{"compound": "ZrSi2(010) [Cmcm] on Ge(100) [Fd-3m]", "method": "ML-r2SCAN+rVV10 with HSE06 band edges", "remark": "this method failed a lab check", "n-type barrier height [eV]": 0.66}
{"compound": "Mg2Zn2PBr5", "space_group": "P2_1/m, monoclinic", "method": "ML-r2SCAN+rVV10", "κ_L (avg., isotopically pure, 300 K, r2SCAN-BTE) [W m-1 K-1]": 1.01}
{"compound": "Sr(111) on BeAl2O4(101) (olivine structure)", "method": "ML-r2SCAN+rVV10 with HSE06 band edges", "n-type barrier height [eV]": 3.32}
{"compound": "non-crystalline Si0.45Nb0.29B0.26O1.516N0.333", "method": "ML-r2SCAN with HSE06's shift", "remark": "a learned potential made the glass; this method failed a lab check", "estimated band gap energy by the Tauc method [eV]": 3.85}